Estimated by a model fitted to DFT

When the Ga-on-C substitution and the Sc_Si substitutional defect side by side in 4H-SiC is calculated with ML-HSE06 (remark: shallow levels aren't counted), the thermodynamic +2/+1 level above the valence band is 0.28 eV. We ran ML-HSE06 on Mo on Hf's site next to interstitial F in HfO2 (space group Pca21) and found that its stabilization energy of the pair in Mo_Hf(+2) + F_i(-1) → Mo_Hf–F_i(+1) is 0.55 eV.